Task: estimate the ML-r²SCAN result for Hf2Ga2SnP3 (space group P-3m1, trigonal).
Answer: volume-specific absorption cross-section σ_abs/V of a small sphere in H₂O (400–700 nm) 12.6 μm²/μm³

Task: estimate the ML-r²SCAN result for Sc2Zn16Sn (space group R3m, rhombohedral).
Answer: visible light transmittance of a 10 nm film 12.0 %